At the ML-r²SCAN+rVV10 level, P-3m1 Sm₂O₂Se(01-11) deposited on Fm-3m CaO(100) (remark: this method failed a lab check) shows an interfacial work of separation of 0.71 J/m2.
At the ML-r²SCAN+rVV10 level, R-3c LaAlO₃(01-12) deposited on Cm AlGa₃N₄(010) [wurtzite (11-20)], fit 2 (remark: this method failed a lab check) shows an interfacial work of separation of 1.89 J/m2.
According to ML-r²SCAN+rVV10, F-43m CuBr(110) on P4/nmm Ba2OTe(001) (remark: this method failed a lab check) has an interfacial work of separation of 0.41 J/m2.
At the ML-r²SCAN+rVV10 level, Pnnm CuSe2(101) on Fm-3m MgO(100) (remark: this method failed a lab check) shows an interfacial work of separation of 0.42 J/m2.
At the ML-r²SCAN+rVV10 level, R-3m PtCoO₂(0001) deposited on I-4 Zr₃Te(110) (remark: this method failed a lab check) shows an interfacial work of separation of 6.56 J/m2.
According to ML-r²SCAN+rVV10, Pm-3m NdZn(100) deposited on P-6m2 TaN(10-10) (remark: this method failed a lab check) has an interfacial work of separation of 2.59 J/m2.
According to ML-r²SCAN+rVV10, P6/mmm TaB₂(10-12) deposited on Im-3m Nb(111) (remark: this method failed a lab check) has an interfacial work of separation of 4.97 J/m2.
At the ML-r²SCAN+rVV10 level, I4/m Hf5Te4(110) on Pm-3m Ca3PN(110), fit 2 (remark: this method failed a lab check) shows an interfacial work of separation of 0.97 J/m2.
According to ML-r²SCAN+rVV10, Pnma NiSi(111) on I-42d CuGaS2(101) (remark: this method failed a lab check) has an interfacial work of separation of 1.56 J/m2.
According to ML-r²SCAN+rVV10, I4/mcm Ta₅Si₃(101) deposited on P6₃mc InN(10-10) (remark: this method failed a lab check) has an interfacial work of separation of 3.32 J/m2.
According to ML-r²SCAN+rVV10, Pnma Ru₄Si₃(001) deposited on R-3c InF₃(01-12), fit 2 (remark: this method failed a lab check) has an interfacial work of separation of 1.21 J/m2.
According to ML-r²SCAN+rVV10, Fm-3m Pt(100) deposited on F-43m CdTe(110) (remark: this method failed a lab check) has an interfacial work of separation of 2.11 J/m2.